LiF(110) covered by Cd(0001)
functional: ML-r2SCAN+rVV10
remark: this method failed a lab check
work of separation W_sep: 0.37 J/m²

In(101) on SrF2(110) (fluorite structure)
functional: ML-r2SCAN+rVV10
remark: this method failed a lab check
work of separation W_sep: 0.38 J/m²

W(110) on SrMoO4(001) (scheelite structure)
functional: ML-r2SCAN+rVV10
remark: this method failed a lab check
work of separation W_sep: 1.58 J/m²

anatase-structured TiO2(001) covered by Cu(001)
functional: ML-r2SCAN+rVV10
remark: this method failed a lab check
work of separation W_sep: 1.20 J/m²

Sr(001) on TiC(110) (rock salt structure)
functional: ML-r2SCAN+rVV10
remark: this method failed a lab check
work of separation W_sep: 2.24 J/m²

WO3(010) covered by La(111)
functional: ML-r2SCAN+rVV10
remark: this method failed a lab check
work of separation W_sep: 3.48 J/m²

Sb2O3(100) covered by Sc(0001)
functional: ML-r2SCAN+rVV10
remark: this method failed a lab check
work of separation W_sep: 1.78 J/m²

BaO-terminated BaTiO3(001) covered by Cr(110)
functional: ML-r2SCAN+rVV10
remark: this method failed a lab check
work of separation W_sep: 0.84 J/m²

WSi2(001) covered by Ce(111)
functional: ML-r2SCAN+rVV10
remark: this method failed a lab check
work of separation W_sep: 3.58 J/m²

BeO(10−10) covered by Cu(001)
functional: ML-r2SCAN+rVV10
remark: this method failed a lab check
work of separation W_sep: 0.71 J/m²

Mg(0001) on Pd-ended PdCoO2(0001) (delafossite structure)
functional: ML-r2SCAN+rVV10
remark: this method failed a lab check
work of separation W_sep: 4.75 J/m²

BeAl2O4(101) covered by Sn(100)
functional: ML-r2SCAN+rVV10
remark: this method failed a lab check
work of separation W_sep: 0.63 J/m²

Sr-terminated SrHfO3(101) covered by Ta(110)
functional: ML-r2SCAN+rVV10
remark: this method failed a lab check
work of separation W_sep: 1.41 J/m²

W2B(101) covered by Mo(110)
functional: ML-r2SCAN+rVV10
remark: this method failed a lab check
work of separation W_sep: 5.43 J/m²

baddeleyite-structured ZrO2(−111) covered by Cu3Au(111)
functional: ML-r2SCAN+rVV10
remark: this method failed a lab check
work of separation W_sep: 0.92 J/m²

Ni2Si(100) covered by Pt3Sn(111)
functional: ML-r2SCAN+rVV10
remark: this method failed a lab check
work of separation W_sep: 3.21 J/m²

Y2Si2O7(110) covered by Cd(0001)
functional: ML-r2SCAN+rVV10
remark: this method failed a lab check
work of separation W_sep: 0.55 J/m²

CeO2(110) covered by Au(111)
functional: ML-r2SCAN+rVV10
remark: this method failed a lab check
work of separation W_sep: 0.79 J/m²

ZrSiO4(101) covered by W(110)
functional: ML-r2SCAN+rVV10
remark: this method failed a lab check
work of separation W_sep: 1.67 J/m²

MoSi2(110) covered by CuAu(101)
functional: ML-r2SCAN+rVV10
remark: this method failed a lab check
work of separation W_sep: 2.74 J/m²

W5Si3(101) covered by K(110)
functional: ML-r2SCAN+rVV10
remark: this method failed a lab check
work of separation W_sep: 1.23 J/m²

Ag(001) on Ga2O3(0001) (corundum structure)
functional: ML-r2SCAN+rVV10
remark: this method failed a lab check
work of separation W_sep: 1.08 J/m²

TeO2(100) covered by TiN(001)
functional: ML-r2SCAN+rVV10
remark: this method failed a lab check
work of separation W_sep: 1.35 J/m²

LaB6(111) covered by Rh(111)
functional: ML-r2SCAN+rVV10
remark: this method failed a lab check
work of separation W_sep: 3.30 J/m²